Estimated by a model fitted to DFT

- scandium arsenide (100) on top of lanthanum oxyfluoride (100): ML-r²SCAN+rVV10 (remark: this method failed a lab check: work of separation) interfacial work of separation 1.18 J/m2
- copper dialuminide (110) on top of ThNi₂(0001): ML-r²SCAN+rVV10 interfacial work of separation 3.97 J/m2
- SmSI(0001) on top of bismuth oxybromide (001): ML-r²SCAN+rVV10 interfacial work of separation 0.17 J/m2
- Ibam Ti6Ge5(110) on Pm-3m TmTl(111): ML-r²SCAN+rVV10 interfacial work of separation 2.51 J/m2
- barium zinc oxysulfide (010) on top of BaMg₂Sb₂(0001): ML-r²SCAN+rVV10 interfacial work of separation 0.45 J/m2
- zirconium nitride (100) on top of bismuth(011̄2): ML-r²SCAN+rVV10 interfacial work of separation 1.29 J/m2
- chromium aluminum carbide (0001) on top of AgScSe₂(101̄2): ML-r²SCAN+rVV10 (remark: this method failed a lab check: work of separation) interfacial work of separation 2.4 J/m2
- interface between cobalt aluminide (110) and diniobium carbide (011̄2): ML-r²SCAN+rVV10 (remark: this method has passed no lab check, and failed one on pairs that react) interfacial work of separation 3.33 J/m2